Surrogate-model predictions

Calculations on Pm-3n Mo3Si(100) on Fd-3m LaRu2(100) with ML-r²SCAN+rVV10 yield a W_sep of 4.37 J/m^2.
Calculations on cubic CoSi2(111) with an orthorhombic Cu2SnTe3(101) overlayer with ML-r²SCAN+rVV10 yield a W_sep of 1.49 J/m^2.
With ML-r²SCAN+rVV10, we obtain for TiO2(112) (I41/amd) with a tetragonal Pd4Se(001) overlayer (remark: this method failed a lab check: work of separation) a W_sep of 1.08 J/m^2.
Calculations on tetragonal HgCdTe2(001) [zincblende (100)] with a cubic CaO(100) overlayer with ML-r²SCAN+rVV10 yield a W_sep of 0.44 J/m^2.
Calculations on orthorhombic Pd7Se4(100) with a hexagonal Cd(0001) overlayer with ML-r²SCAN+rVV10 yield a W_sep of 1.99 J/m^2.
Calculations on orthorhombic MgNb2O6(100) with a tetragonal BaCu2O2(100) overlayer with ML-r²SCAN+rVV10 yield a W_sep of 1.66 J/m^2.
With ML-r²SCAN+rVV10, we obtain for cubic SiC2N4(100) with a cubic ScAl3(100) overlayer (remark: this method failed a lab check: work of separation) a W_sep of 1.87 J/m^2.
Calculations on I4/mcm SrS2(112) on I4/mmm Bi2O2Se(103) with ML-r²SCAN+rVV10 yield a W_sep of 0.82 J/m^2.
With ML-r²SCAN+rVV10, we obtain for rhombohedral TlErS2(0001) with a W(111) (Im-3m) overlayer (remark: this method failed a lab check: work of separation) a W_sep of 1.07 J/m^2.
With ML-r²SCAN+rVV10, we obtain for tetragonal RbN3(112) with a tetragonal Nb5Te4(110) overlayer (remark: this method failed a lab check: work of separation) a W_sep of 0.44 J/m^2.
Calculations on cubic AlAs(110) with a hexagonal V2AlC(0001) overlayer with ML-r²SCAN+rVV10 (remark: this method failed a lab check: work of separation) yield a W_sep of 2.86 J/m^2.
Calculations on Os(0001) on an α-silicon nitride-type Si3N4(0001) substrate with ML-r²SCAN+rVV10 (remark: this method failed its lab check) yield a W_sep of 2.19 J/m^2.
Calculations on hexagonal CdBr2(0001) [4H polytype] with a tetragonal MnF2(110) overlayer with ML-r²SCAN+rVV10 yield a W_sep of 0.22 J/m^2.
Calculations on orthorhombic MgTi2O5(001) with a hexagonal Pt2Ge(10-11) overlayer with ML-r²SCAN+rVV10 (remark: this method failed a lab check: work of separation) yield a W_sep of 1.03 J/m^2.
With ML-r²SCAN+rVV10, we obtain for Cmcm ScGe(111) on Pbcn V2C(010) a W_sep of 3.18 J/m^2.
Calculations on I4/mmm Y2BiO2(001) on P63/mmc Nb2GaC(0001) with ML-r²SCAN+rVV10 yield a W_sep of 3.11 J/m^2.